formula, theory, shortest interfacial contact distance [Å]
Ag₂SiS₃(10-1) covered by Ta(100), ML-r2SCAN+rVV10, 2.4
trigonal SiO₂(01-11) covered by Ca₃SiO(100), ML-r2SCAN+rVV10, 2.1